According to ML-r2SCAN with HSE06 band edges, an Y vacancy defect in double perovskite strontium yttrium niobate (in the growth that favours it most) (remark: further charges may be stable) has an E_form at the VBM (q = +1) of 2.72 eV. At the ML-r2SCAN+U level, BaPrCoO4 (space group No. 107) shows a m* of holes parallel to the (001) plane of 4.0 m0. At the ML-r2SCAN+rVV10 level, WOI4 (space group No. 79) (at 300 K) shows a lattice contribution to the thermal conductivity of 2.28 W m-1 K-1. At the ML-r2SCAN level, ScCu4PdAl2 (space group No. 166) shows an imaginary part of the interband dielectric function at 0.75 eV of 45.2. At the ML-r2SCAN level, YNi2Sc3 (space group Cmcm) shows a wavelength of the dip in reflectivity of 483 nm. At the ML-r2SCAN level, Ba2SrH4C4O9 (space group No. 15) shows an E_coh per atom of 5.39 eV atom⁻¹. According to ML-r2SCAN, Ba12Si5B8O9 (space group No. 160) has an elastic stiffness constant C11 of 99 GPa. At the ML-r2SCAN level, LaCoGe3 (space group No. 107) shows an imaginary part of the interband dielectric function at 1 eV of 28.0. According to ML-r2SCAN, Y2Ag5GaSi2 (space group No. 127) has a predicted band gap including spin-orbit coupling of 0.00 eV. According to ML-r2SCAN, SrIrCu2Al (space group I4mm) has an imaginary part of the interband dielectric function at 1 eV of 29.7. At the ML-HSE06 level, lithium trifluoroberyllate (space group No. 15) shows a predicted band gap including spin-orbit coupling of 9.09 eV. At the ML-r2SCAN+rVV10 level, FeP2 (space group Pnnm) shows an energy advantage of parallel spin alignment over the best alternative arrangement of -14 meV per magnetic atom. At the ML-r2SCAN+rVV10 level, BiGaO3(001) grown on gadolinium oxide (110) shows an interface dipole potential step ΔV of 2.00 eV. At the ML-r2SCAN+rVV10 level, C87H13 glass (ρ = 2.013 g/cm³) (remark: a learned potential made the glass; the potential biases the coordination) shows a mean coordination of 3.1. According to ML-r2SCAN, Zr2BSe (space group No. 194) has a maximum plasma frequency of 4.70 eV. At the ML-r2SCAN + spin-orbit coupling level, Zn2TeS (space group P3m1) shows a SOC-corrected r2SCAN band gap of 0.58 eV.